Task: estimate the ML-r²SCAN+rVV10 with HSE06 band edges result for Fm3̄m PbSe(111) covered by Cc Cu₂SnS₃(010), fit 2.
Answer: valence offset (film less substrate) -0.60 eV

Q: What does ML-r²SCAN+rVV10 with HSE06 band edges give for Cmm2 V2MoO8(010) on R-3 MnTiO3(01-12)?
A: The valence offset (film less substrate) is -0.59 eV.

Task: estimate the ML-r²SCAN+rVV10 with HSE06 band edges result for Pnma NdScO3(001) on F-43m LiAlSi(100) (remark: 4f levels left out).
Answer: valence offset (film less substrate) -3.93 eV

Task: estimate the ML-r²SCAN+rVV10 with HSE06 band edges result for F4̄3m AlSb(111)A covered by P3̄m1 SnS₂(0001).
Answer: valence offset (film less substrate) -1.43 eV

Task: estimate the ML-r²SCAN+rVV10 with HSE06 band edges result for I4₁/amd ScVO₄(100) covered by P2₁/m HfS₃(001).
Answer: valence offset (film less substrate) 2.03 eV

Q: What does ML-r²SCAN+rVV10 with HSE06 band edges give for F4̄3m SiC(110) covered by C2/m HgCdO₂(111̄)?
A: The valence offset (film less substrate) is -0.46 eV.

Task: estimate the ML-r²SCAN+rVV10 with HSE06 band edges result for Fm3̄m MgO(100) covered by F4̄3m TiNiSn(110).
Answer: valence offset (film less substrate) 3.33 eV

Q: What does ML-r²SCAN+rVV10 with HSE06 band edges give for Pn3̄m SiC₂N₄(111) covered by Imma Zn₂SnO₄(101) [spinel (111)]?
A: The valence offset (film less substrate) is -0.07 eV.

Q: What does ML-r²SCAN+rVV10 with HSE06 band edges give for Pm3̄m TlCl(110) covered by Fm3̄m BaO(100), fit 2?
A: The valence offset (film less substrate) is 0.45 eV.

Q: What does ML-r²SCAN+rVV10 with HSE06 band edges give for P6̄m2 GaSe(0001) covered by Fd3̄m Ge(111)?
A: The valence offset (film less substrate) is 0.91 eV.

Q: What does ML-r²SCAN+rVV10 with HSE06 band edges give for P6̄m2 InSe(0001) covered by R3m Ga₃PO₇(112̄0)?
A: The valence offset (film less substrate) is -2.36 eV.

Task: estimate the ML-r²SCAN+rVV10 with HSE06 band edges result for I-43d Sc4C3(100) on 4H SiC(11-20).
Answer: valence offset (film less substrate) 1.61 eV

Task: estimate the ML-r²SCAN+rVV10 with HSE06 band edges result for R-3m KErS2(10-14) on R-3m RbLaO2(10-14) (remark: 4f levels left out).
Answer: valence offset (film less substrate) 0.98 eV

Q: What does ML-r²SCAN+rVV10 with HSE06 band edges give for Cmc2₁ Cs₂Se₃(010) covered by Fm3̄m HfO₂(111)?
A: The valence offset (film less substrate) is -2.97 eV.

Task: estimate the ML-r²SCAN+rVV10 with HSE06 band edges result for P42/mnm MgSb2O6(100) on P4/nmm SnO(001).
Answer: valence offset (film less substrate) -3.12 eV

Task: estimate the ML-r²SCAN+rVV10 with HSE06 band edges result for Pm3̄m CsAu(110) covered by Pnma GeSe(100).
Answer: valence offset (film less substrate) -0.39 eV